# Machine-learning estimates

With ML-r²SCAN, we obtain for Sc4CoMn2 (Pc) a Young's modulus of 90 GPa.
With ML-r2SCAN + SOC, we obtain for triclinic ScCd₂CuTe₄ (P-1) a conduction spin splitting of 0 meV.
With ML-r²SCAN, we obtain for cubic KBiTeSe (P-43m) a net magnetic moment of 0.00 μB/atom.
Calculations on P2O5 (P41212) with ML-r2SCAN + SOC yield a valence spin splitting of 0.0 meV.
With ML-HSE06, we obtain for kesterite Ag₂ZnSiSe₄ (103) (from the bulk band edges) an electron affinity of 4.4 eV.
Calculations on La3Rh4Al (P4/mmm) with ML-r²SCAN yield a rms Fermi velocity of 4.8 ×10⁵ m/s.
Calculations on cubic ordered Zr₀.₅Ti₀.₅Ge (Fm-3m) with ML-r²SCAN yield a states at Fermi level of 0.30 per eV per atom.
Calculations on NiScBrCl2 (C2/m) with ML-r2SCAN+rVV10 shifted to the HSE06 gap yield a birefringence at 589 nm of 0.6.